Estimated by a model fitted to DFT

When a nearest-neighbor pair of Ta replacing a Hf atom and Si in place of one O atom in monoclinic HfO2 is calculated with ML-estimated HSE06, the complex binding energy, Si_O(-1) + Ta_Hf(+1) → Si_O–Ta_Hf(0) is 1.01 eV. When the C_Al-Si_Al complex in zinc-blende AlAs is calculated with ML-estimated HSE06 (remark: shallow levels aren't counted), the position of the +2/0 level above the VBM is 1.19 eV. When the +1 state of Cu_B bound to a nearest-neighbour B vacancy in BAs (F-43m) (zinc-blende) is calculated with estimated r2SCAN, the energy barrier for diffusion (excluding formation) is 3.08 eV. We ran estimated r2SCAN on Si-site Hf with an adjacent Si vacancy with charge +2 in SiC (P63mc) (4H) and found that its diffusion barrier is 5.41 eV. We ran ML-estimated HSE06 on the Cr_i defect paired with Bi substituting for C at nearest-neighbour distance in C (Fd-3m) (remark: shallow levels aren't counted) and found that its location of ε(+2/+1) above the valence band edge is 1.31 eV. We ran ML-HSE06 on S on the O sublattice in the first coordination shell of one Be atom in an interstitial position in wurtzite ZnO and found that its binding energy (positive if they attract) (S_O(0) + Be_i(+2) → S_O–Be_i(+2)) is 0.01 eV. When a missing O atom beside Te at an O site in InGaZnO4 (P2/m) (an ordered alloy) is calculated with estimated HSE06, the charge-conserving binding energy for Te_O(+2) + v_O(+2) → Te_O–v_O(+4) is -0.28 eV. When iodine at an oxygen site next to a Fe_i interstitial in α-quartz SiO2 (P3221) is calculated with ML-HSE06, the binding energy when E_F lies at the valence band's top is -1.69 eV. We ran ML-estimated HSE06 on the first-neighbour pair formed by Se at a site normally held by P and a vacancy on the P sublattice in cubic GaP (remark: shallow levels aren't counted) and found that its transition level above valence band (0/-1) is 1.76 eV. When the +3 state of Al on interstitial sites in ZrO2 (P21/c) (monoclinic) is calculated with surrogate HSE06, the migration barrier is 2.19 eV. We ran ML-predicted HSE06 on interstitial Li next to an O interstitial in β-Ga2O3 and found that its binding energy (attraction positive) for Li_i(+1) + O_i(-2) → Li_i–O_i(-1) is 1.68 eV. When a complex of a single Sr vacancy and an extra C atom between lattice sites at nearest-neighbour separation in tetragonal SrTiO3 is calculated with ML-HSE06 (remark: shallow levels aren't counted), the (-1/-2) level measured from the valence band maximum is 3.19 eV. We ran ML-estimated HSE06 on Sn on Al's site next to interstitial Fe in rhombohedral LaAlO3 (R-3c) and found that its binding energy associated with Sn_Al(+1) + Fe_i(+4) → Sn_Al–Fe_i(+5) is -0.7 eV. When a vacancy of O next to interstitial Na in corundum (Al2O3) is calculated with ML-predicted HSE06, the binding energy (attraction positive) for v_O(-1) + Na_i(+1) → v_O–Na_i(0) is 2.34 eV. We ran ML-estimated HSE06 on Sn atom at an interstitial site with charge +4 in ZnS (zinc-blende) and found that its hopping barrier for long-range diffusion is 1.94 eV. When an extra Cr atom between lattice sites and the Ni_Ti substitutional defect side by side in rutile (TiO2) is calculated with ML-HSE06, the energy lowering upon pairing, Ni_Ti(-2) + Cr_i(+1) → Ni_Ti–Cr_i(-1) is 0.48 eV. When a nearest-neighbor pair of a Sn atom occupying an In site and P replacing an O atom in bixbyite In2O3 is calculated with estimated HSE06 (remark: shallow levels aren't counted), the ε(+6/+4) above the valence band maximum is 1.16 eV. We ran ML-predicted HSE06 on K on the B sublattice with Al substituting for B as its nearest neighbour in hexagonal BN (remark: shallow levels aren't counted) and found that its ε(-1/-2) − E_V is 3.05 eV. We ran ML-HSE06 on interstitial H next to interstitial Mn in zinc-blende GaAs (F-43m) and found that its binding energy for all-neutral constituents is 1.76 eV. When Na on the Ge site paired with a Ge vacancy, q = -1 in Ge (diamond-cubic) is calculated with ML-predicted HSE06, the kinetic barrier to long-range diffusion is 1.76 eV. When O replacing a Ge atom next to a V_O vacancy in tetragonal GeO2 is calculated with surrogate HSE06, the binding energy (positive if they attract) (Fermi level at mid-gap) is 1.8 eV. When a La_Si substitution next to niobium substituting for silicon in hafnon, HfSiO4 is calculated with ML-estimated HSE06, the charge-conserving binding energy for La_Si(0) + Nb_Si(+1) → La_Si–Nb_Si(+1) is 0.34 eV. We ran ML-HSE06 on a nearest-neighbor pair of a Si_Al substitution and Ga substituting for N in wurtzite AlN and found that its stabilization energy of the pair in Ga_N(-2) + Si_Al(+1) → Ga_N–Si_Al(-1) is 2.03 eV. When the Al_W-Re_W complex in bulk 2H-WS2 is calculated with ML-HSE06 (remark: shallow levels aren't counted), the 0/-1 thermodynamic level (from VBM) is 0.01 eV. When a vacancy of Hf next to a vacancy of Hf in HfZrO4 (Pc) (an ordered alloy) is calculated with ML-HSE06 (remark: shallow levels aren't counted), the -4/-6 level, VBM-referenced is 2.48 eV. We ran ML-estimated HSE06 on Zr on the La sublattice and substitutional Ga on the La site on neighbouring sites in hexagonal La2O3 and found that its energy lowering upon pairing, Ga_La(+1) + Zr_La(+1) → Ga_La–Zr_La(+2) is 0.18 eV. When a nearest-neighbor pair of a W_i interstitial and interstitial copper in bulk 2H-WSe2 is calculated with ML-predicted HSE06, the binding energy (positive if they attract) (Cu_i(+1) + W_i(+1) → Cu_i–W_i(+2)) is -0.1 eV. We ran surrogate hybrid DFT (HSE06) on Si on Be's site next to interstitial vanadium (V, which isn't a vacancy) in wurtzite BeO (P63mc) and found that its pair binding energy for Si_Be[0] + vanadium_i[-1] → (Si_Be-vanadium_i)[-1] (energy released on pairing) is 2.84 eV. We ran surrogate HSE06 on a Be atom occupying a Sn site next to La at a Sn site in rutile SnO2 and found that its reaction energy gain for Be_Sn(0) + La_Sn(-1) → Be_Sn–La_Sn(-1) is 1.45 eV. We ran ML-estimated HSE06 on B on Si's site next to interstitial Si in β-Si3N4 (P63/m) (remark: shallow levels aren't counted) and found that its -1/-3 level, VBM-referenced is 5.33 eV. We ran ML-estimated HSE06 on Ni at an interstitial site and Be substituting for Cu side by side in cuprite (Cu2O) (remark: shallow levels aren't counted) and found that its location of ε(0/-1) above the valence band edge is 1.9 eV. We ran estimated r2SCAN on Sc(Au) diffusing via V(Au) in Au (Fm-3m) (fcc) and found that its migration enthalpy is 0.72 eV.